Estimates, from a fitted model

compound | ML-estimated high-frequency permittivity
Ba0.9Cd0.1Fe0.89F4: 2.2
BiH3: 6.7
TbFeS3: 10
SnF0.04I1.96 (space group P63mc): 7.4
SmTlS2: 7.0
BiSbTeS2: 21
Al2PtS4: 6.4
K0.3Li0.7Br: 2.7
Co0.94Rh0.06Sb3: 27
SBr4: 5.0
TiGeO3: 5.3
Ba2YZn4Sb5: 14
MnBi0.16Sb1.84S4: 10
Sr2Mg4InSb4As: 10
NaMn2F5: 2.0
Zn3Ag2P4O14: 2.8
RbMgCr2I9: 5.0
NbAgIrO5 (space group Pnma): 6.8
Ge0.9Si0.1O2: 2.9
I2O3: 5.2
CaMg1.9Ni0.1As2: 8
Sr12Ga6B3Br3N16: 4.3
Cu0.95Ag0.05Cl: 3.7
Cs3PtF7: 2.3